Surrogate-model predictions

formula  symmetry  system  functional  result
wurtzite GaN  -  H interstitial and a single W atom replacing Ga on neighbouring sites  estimated HSE06  binding energy (positive if they attract) (Fermi level at mid-gap) 0 eV
zinc-blende ZnSe  -  Sr on Zn's site next to interstitial H  surrogate HSE06  charge-conserving binding energy for Sr_Zn(0) + H_i(-1) → Sr_Zn–H_i(-1) 0.22 eV
zinc-blende CdTe  F-43m  O at an interstitial site directly beside a vacant Te site  ML-estimated HSE06  binding energy (positive if they attract) (v_Te(0) + O_i(0) → v_Te–O_i(0)) 0.96 eV
wurtzite BeO  P63mc  B on Be's site next to Zr on Be's site  ML-HSE06  binding energy of the neutral pair 2.17 eV